Values estimated by a neural network for real and hypothetical materials.

We ran ML-DFT-r2SCAN on ZnMo2P8IrPd2 (space group I4mm) and found that its reflectance (633 nm) is 48.7 %.
When Sc4CoAl (space group F-43m) is calculated with ML-DFT-r2SCAN, the reflectance (633 nm) is 54.2 %.
When Th3Cd2N (space group C2/c) is calculated with ML-DFT-r2SCAN, the reflectance (633 nm) is 63.9 %.
When MoNiP2 (space group P6_3/mmc) is calculated with ML-DFT-r2SCAN, the reflectance (633 nm) is 48.6 %.
We ran ML-DFT-r2SCAN on CrSrFe (space group P3m1) and found that its reflectance (633 nm) is 47.3 %.
When MgAg4Pd (space group Cmmm) is calculated with ML-DFT-r2SCAN, the reflectance (633 nm) is 79.8 %.
When La2Ru2Sn (space group P4/mbm) is calculated with ML-DFT-r2SCAN, the reflectance (633 nm) is 60.9 %.
We ran ML-r²SCAN+rVV10 on GaSnBi3Rh6S (space group C2/m) and found that its reflectance (633 nm) is 55.6 %.
We ran ML-DFT-r2SCAN on Y2OsIr3Ge4 (space group P-4m2) and found that its reflectance (633 nm) is 50.2 %.
When Ba6IrPt3Au2 (space group C2/c) is calculated with ML-DFT-r2SCAN, the reflectance (633 nm) is 40.3 %.
When Eu3Pt3Sb4 (space group I-43d) is calculated with ML-DFT-r2SCAN, the reflectance (633 nm) is 42.9 %.
We ran ML-DFT-r2SCAN on Ta2Fe3Zn (space group P6_3/mmc) and found that its reflectance (633 nm) is 59.8 %.
When Y3Ge3Si2 (space group Cmcm) is calculated with ML-DFT-r2SCAN, the reflectance (633 nm) is 57.0 %.
When Y10Mg6Zn2Cu9Sn (space group Immm) is calculated with ML-DFT-r2SCAN, the reflectance (633 nm) is 59.2 %.
When GaVP (space group P-62m) is calculated with ML-DFT-r2SCAN, the reflectance (633 nm) is 50.3 %.
We ran ML-DFT-r2SCAN on Sc2TaB2 (space group P4/mbm) and found that its reflectance (633 nm) is 47.4 %.